Machine-learning estimates (not first-principles results)

ML-DFT-r2SCAN predicts that the (110) surface of cubic Tl3PaF8 (Pm-3m) has a VBM depth below vacuum of 7.15 eV.

ML-r2SCAN with hybrid band edges predicts that amorphous Sn0.8Sc0.2O1.9 on 4H-SiC (remark: a learned potential made the glass; this method failed a lab check) has an E_c(Sn0.8Sc0.2O1.9) - E_c(4H-SiC) of -1.64 eV.

ML-DFT-r2SCAN predicts that Nb3Rh on top of Si(001), with Au segregated at the interface has an interface energy of 0.17 J m-2.

ML-r2SCAN+rVV10 gives amorphous aluminum tin tellurium oxide (Sn/(Al+Sn+Te) = 0.35, Te/(Al+Sn+Te) = 0.28) (remark: a learned potential made the glass) a ρ of 5.21 g/cm^3.

ML-r2SCAN+rVV10 gives orthorhombic C4H8Cl4O2Te (Cmcm) an effective mass (holes) of 2.19 m_e.

ML-GW (G0W0 from r2SCAN) predicts that orthorhombic LiSrTa2S6(SH) (Ama2) has an estimated E_g of 2.36 eV.

ML-DFT-r2SCAN predicts that an isolated P impurity in bcc Nb has a heat of solution ΔH_sol from the pure element of -1.41 eV.

ML-DFT-r2SCAN gives the (11-28) surface of hexagonal La2Re2AuGe (P63mc) a surface energy of 1.25 J m-2.

ML-r2SCAN+rVV10 predicts that a-As-Te-Si (38 at.% Te and 19 at.% Si, balance As) (remark: a learned potential made the glass) has a ρ of 4.67 g/cm^3.

ML-DFT-r2SCAN predicts that Co and P on each other's sites in LaCo2P2 (I4/mmm) (charge: 0) has a formation energy of a pair of neighbouring anti-site defects of 3.49 eV.

ML-r2SCAN+rVV10 predicts that the Ti(10-10)/ML α-In2Se3 (octahedral In down) junction has an unrelaxed W_sep of 6.47 J m-2.

ML-r2SCAN+rVV10 with HSE06 band edges gives the AuAl2(111)/ML arsenene junction (remark: this method failed a lab check) an electron injection barrier of 0.64 eV.

ML-r2SCAN+D4 gives the (120) surface of orthorhombic HBr (Pnma) a surface energy of 0.09 J m-2.

an ML model of the study of a defect (r2SCAN, against HSE06's band edges) predicts that potassium at an interstitial site in orthorhombic SrGaAlTe4 (I222) (remark: further charges may be stable) has a defect formation energy at mid-gap under the most favorable growth conditions of 1.40 eV.

ML-DFT-r2SCAN predicts that the In–Mg antisite pair in trigonal Sr2Mg2In (P-31m) (charge: 0) has a formation energy of a pair of neighbouring anti-site defects of 0.29 eV.

ML-MS2 gives tetragonal HfNbSe (P4/nmm) an estimated E_g of 0.00 eV.